Estimates for ideal, clean interfaces

| Crystal | Theory | Work per unit area to separate the interface into two free surfaces [J/m²] |
|---|---|---|
| Pm-3m HfRu(110) on I41/amd Sn(100) | ML-r²SCAN+rVV10 | 2.59 |